Ni2O(121) surface (#60) by ML-DFT (r2SCAN) -> WF 4.9 eV
calcium hexafluorozirconate(110) surface (#67) by ML-DFT (r2SCAN) -> surface energy σ 0.5 J/m^2